Surrogate-model predictions (not calculations):

We ran ML-HSE06 on RbWI6 [C2/m] and found that its estimated Eg (direct) is 0.79 eV.
When ZnIn7Si12O48 [P1] is calculated with ML-HSE06, the estimated Eg (direct) is 2.87 eV.